These calculated values have been blurred a little, so none is exact.

At the approximate r²SCAN level, the unrelaxed work of separation for crystalline TiZrN₂/amorphous ZrO₂ (remark: a learned potential made the glass) is about 2.14 J/m².
For the work of separation for W(110) on Ni2Si(100) (Co2Si structure), the approximate r2SCAN+rVV10 value is 4.75 J/m².
Turning to HfS₂/MgAl₂Se₄ bilayer, the approximate r2SCAN+rVV10 with HSE06 band edges electron barrier from the lower sheet into the upper amounts to -1.6 eV.
For the metastable transition level above valence band (+3/+2) of a pair made of fluorine incorporated on the nitrogen sublattice and fluorine incorporated on the nitrogen sublattice in GaN, approximate r²SCAN yields 0.28 eV.
For Al on Si's site next to Mg on Si's site in 4H-SiC (P63mc) (remark: at or just beyond a band edge in HSE06), the approximate HSE06 transition level above valence band (+1/0) is about 0.32 eV.
Evaluating the hole barrier for the WSi₂/Si (111) metal-semiconductor junction, with interfacial Ca (remark: this method failed its lab check) with approximate r2SCAN with HSE06 band edges gives 0.61 eV.
Method: approximate r²SCAN; property: segregation energy (from the interior of Si); structure: Se substituting for Ge or Si at the Si₀.₇₅Ge₀.₂₅/Si(110) heterointerface (areal density 1.19 × 10¹⁴ cm⁻²) (remark: the alloy is an ordered stand-in); value: about -0.13 eV.
The approximate HSE06 segregation energy (from the interior of Si) for Pb substituting for Ge or Si at the Si₀.₅Ge₀.₅/Si(110) heterointerface (areal density 1.19 × 10¹⁴ cm⁻²) (remark: the alloy is an ordered stand-in) is about 0.00 eV.
The approximate HSE06 + spin-orbit coupling result for the shift of the electron barrier of Sb for Ge in plane 4 (site 6, with 2 Ge and 2 Si as neighbours) at a contact of amorphous Ti0.50(Si,Ge)0.50 on Si0.5Ge0.5, wide sample 6 is -0.4 eV.
Modelling a pair made of titanium incorporated on the aluminum sublattice and an interstitial hydrogen atom in AlN with approximate HSE06, one finds that the transition level below conduction band (-1/-2) is 0.42 eV.
Approximate HSE06 segregation energy (from the interior of GaN) for Sc incorporated on Al or Ga sites at the Al₀.₂₅Ga₀.₇₅N/GaN(0001) heterojunction interface (areal density 2.85 × 10¹⁴ cm⁻²): about -0.1 eV.
Using approximate HSE06, we find that the binding energy (positive if they attract) (between neutral defects) for a pair made of carbon incorporated on the arsenic sublattice and an interstitial hydrogen atom in GaAs is 2.9 eV.
Our approximate r²SCAN estimate of the migration barrier (along [0 0 1]) for aluminum interstitial migration in GeO₂ (P4₂/mnm, No. 136, rutile, q = +3) is 0.72 eV.
